Properties predicted by machine learning for known or invented materials (not simulated directly)

Compound; Symmetry; Theory; Reflection dip wavelength λ_dip [nm]
Y₂Mo₅InGe₂; P4/mbm, no. 127; ML-r²SCAN; 510